Properties predicted by machine learning for real and hypothetical materials (not simulated directly).

Compound, Symmetry, System, Theory, Remark, Result
HgZn7S8, F-43m, "(110) surface, from the bulk band edges", ML-hybrid DFT (HSE06), -, VBM depth below vacuum 6.58 eV
"chalcopyrite CaGeN2(100) covered by hexagonal Li3As(10-11), fit 2", -, -, ML-r2SCAN+rVV10 with HSE06 band edges, -, valence band step from CaGeN2 to Li3As 1.13 eV
Zr2Ta3Ga4, "Pnma, No. 62", (1 0 1) surface, ML-DFT (r2SCAN), -, vacuum work function 4.11 eV
MoWGe2, Cmcm, -, ML-DFT (r2SCAN), -, unscreened plasma frequency 3.30 eV
crystalline YN electrode on a-ZrO2, -, -, ML-DFT (r2SCAN), a learned potential made the glass, unrelaxed interfacial separation energy per unit area 2.61 J/m²
amorphous Ta57Al30Bi13 oxide, -, -, ML-r2SCAN+rVV10, a learned potential made the glass, Young's modulus E 91 GPa
NiRh6Pt5, "Immm, No. 71", -, ML-DFT (r2SCAN), -, ΔH_f -0.02 eV atom⁻¹
non-crystalline Ge22Sb20Se58, -, -, ML-r2SCAN with HSE06's shift, a learned potential made the glass; this method failed a lab check, predicted optical band gap (Tauc) 1.50 eV
NaInSe2, "I-42d, No. 122", -, ML-evGW0, -, predicted band gap 3.11 eV
Ca3Cu4Ge7, C2/m, -, ML-DFT (r2SCAN), -, predicted band gap 0.00 eV
TmAgS2, Pnma, -, ML-DFT (r2SCAN), without LO-TO splitting, highest-frequency Γ mode without LO–TO splitting 347 cm⁻¹
C10H16MgO14, "P2/m, No. 10", -, ML-DD-r2SCANH, -, predicted band gap 6.15 eV